Estimated by a model fitted to DFT

estimated HSE06 predicts that interstitial Pd diffusion in HfO2 (P21/c) (monoclinic, charge +2) has an energy barrier for diffusion (excluding formation) of 3.74 eV. surrogate HSE06 predicts that one B atom in place of a host Ge atom in the first coordination shell of the Bi-on-Ge substitution in SiGe, ordered as zinc blende (the real alloy is random) has a binding energy of the neutral pair of 1.47 eV.